Machine-learning estimates, not calculations

With surrogate r2SCAN+rVV10, we obtain for hexagonal NbB2(10-11) deposited on cubic NiSi2(110) a work of separation per unit area of 2.49 J/m2. With surrogate r2SCAN+rVV10, we obtain for orthorhombic YGe(111) deposited on orthorhombic Ca2Ge(100) (remark: this method failed a lab check: work of separation) a work of separation per unit area of 1.03 J/m2.